Rough figures, taken from calculations and perturbed at random

formula; space group; case; functional; remark; result
monoclinic GaInO₄Zn; P2/m, No. 10; Mg_{Zn}-V_{O} pair, ordered alloy; approximate hybrid DFT (HSE06); -; (+2/0) thermodynamic transition level above the valence band edge 2.26 eV
c-BN; -; Be_{B}-Hᵢ pair; approximate hybrid DFT (HSE06); -; binding energy E_b for (Be_{B}–Hᵢ)[-2] from Be_{B}[-1] + Hᵢ[-1] (isolated defects minus complex) -0.37 eV
CuAu-I ordered As₂GaIn; P4̄m2, No. 115; Si_{Ga}-Hᵢ pair, ordered alloy; approximate hybrid DFT (HSE06); Si_Ga–H_i(+2) can rearrange into a lower defect; binding energy E_b for (Si_{Ga}–Hᵢ)[+2] from Si_{Ga}[+1] + Hᵢ[+1] (isolated defects minus complex) -0.3 eV
bixbyite O₃Y₂; -; antimony hopping between interstitial positions, net charge +5; approximate hybrid DFT (HSE06); "r2SCAN's barrier changed by -0.42 eV from the smaller supercell to the larger, so it may not be converged in the cell's size; In r2SCAN a form with the displaced host atom further from the guest, or the host further rearranged, lies up to 0.3 eV below the lowest compact form"; energy barrier for three-dimensional migration 1.74 eV
diamond cubic Si; Fd-3m; Ge on Si's site next to N on Si's site; approximate hybrid DFT (HSE06); -; (+1/0) thermodynamic transition level above the valence band edge 0.36 eV
low quartz (O₂Si); -; Al_{Si}-Sn_{Si} pair; approximate hybrid DFT (HSE06); -; binding energy E_b for (Al_{Si}–Sn_{Si})[-1] from Al_{Si}[-1] + Sn_{Si}[0] (isolated defects minus complex) -0.44 eV
polar orthorhombic HfO₂; Pca2₁, No. 29; C_{O}-Si_{Hf} pair; approximate hybrid DFT (HSE06); -; (+4/+2) thermodynamic transition level below the conduction band edge 3.11 eV
AlN; -; O_{N}-Sc_{Al} pair; approximate hybrid DFT (HSE06); -; binding energy E_b for (O_{N}–Sc_{Al})[+1] from O_{N}[+1] + Sc_{Al}[0] (isolated defects minus complex) 0.46 eV